Machine-learning estimates, not calculations

Task: estimate the ML-predicted r²SCAN+rVV10 result for P-3m1 Ba5Ta4O15(0001) on I41/amd BaCu2O2(100).
Answer: work of separation 1 J/m^2

Task: estimate the ML-predicted r²SCAN+rVV10 result for I4/mmm NbPd3(001) on Fd-3m YRh2(111).
Answer: work of separation 3.8 J/m^2

Q: What does ML-predicted r²SCAN+rVV10 give for tetragonal Zr2Si(001) covered by tetragonal TaTe4(100)?
A: The work of separation is 2.9 J/m^2.

Task: estimate the ML-predicted r²SCAN+rVV10 result for orthorhombic BaPd(010) covered by cubic LaMg2(110).
Answer: work of separation 1.1 J/m^2

Q: What does ML-predicted r²SCAN+rVV10 give for tetragonal Pb2ZrTiO6(110) [perovskite (100)] covered by cubic AlAs(110)?
A: The work of separation is 1.2 J/m^2.

Task: estimate the ML-predicted r²SCAN+rVV10 result for Fm-3m Cu(110) on R-3m SrZrN2(10-14) (remark: this method failed a lab check: work of separation).
Answer: work of separation 2 J/m^2

Q: What does ML-predicted r²SCAN+rVV10 give for C15 MgCu2(110) covered by orthorhombic Zr2Se(110)?
A: The work of separation is 2.8 J/m^2.

Q: What does ML-predicted r²SCAN+rVV10 give for Pmmn TaNi3(100) on Fm-3m Au(111)?
A: The work of separation is 3.5 J/m^2.

Task: estimate the ML-predicted r²SCAN+rVV10 result for bcc V(110) covered by fcc Pt(100).
Answer: work of separation 6.4 J/m^2

Q: What does ML-predicted r²SCAN+rVV10 give for P63/mmc Os(10-11) on Pm-3m PdCu3(100)?
A: The work of separation is 4.7 J/m^2.

Task: estimate the ML-predicted r²SCAN+rVV10 result for tetragonal WB(112) covered by cubic LaMg2(100).
Answer: work of separation 2.9 J/m^2

Task: estimate the ML-predicted r²SCAN+rVV10 result for the diamond-type C(001)–Sr(001) interface (remark: this method failed its lab check).
Answer: work of separation 1.8 J/m^2

Q: What does ML-predicted r²SCAN+rVV10 give for hexagonal Cd(10-10) covered by orthorhombic BaPd(010)?
A: The work of separation is 1.2 J/m^2.

Q: What does ML-predicted r²SCAN+rVV10 give for δ-ZnCl2(010) covered by tetragonal W2B(101) (remark: this method failed a lab check: work of separation)?
A: The work of separation is 1.6 J/m^2.

Q: What does ML-predicted r²SCAN+rVV10 give for bcc Nb(110) covered by tetragonal Sn(101)?
A: The work of separation is 2.9 J/m^2.

Task: estimate the ML-predicted r²SCAN+rVV10 result for the Sr2TiO4(001)–AgMg(110) interface (remark: this method failed a lab check: a work of adhesion's change between two substrates).
Answer: work of separation 0.9 J/m^2